ML-PBE0 gives CoYF5 (space group Immm) a largest atomic moment of 2.58 μB.
ML-r²SCAN+rVV10 gives Fe2AuInTe4 (space group I-42m) a largest atomic moment of 3.26 μB.